Formula & Symmetry & Theory & Formation energy [eV per atom] \\
\hline
Zr$_{3}$Cu$_{3}$O & Fd-3m & ML-r2SCAN+rVV10 & -0.96 \\
NaLi4CdO8 & Cm & ML-DFT (r2SCAN) & -1.14 \\
CrZn3P4 & R-3m & ML-r2SCAN+rVV10 & -0.16 \\
MgRuPt$_{2}$ & Cmmm & ML-DFT (r2SCAN) & -0.44 \\
Y$_{3}$Ta$_{2}$GaIr$_{3}$Rh & C2/m & ML-DFT (r2SCAN) & -0.82 \\
Si$_{7}$Cs$_{2}$ClF$_{3}$O$_{2}$ & P2$_{1}$/c & ML-r2SCAN+rVV10 & -1.79 \\
Sr$_{5}$Al$_{2}$N$_{4}$ & Cmce & ML-DFT (r2SCAN) & -0.87 \\
LaZn$_{2}$Ge$_{2}$ & I4/mmm & ML-DFT (r2SCAN) & -0.47 \\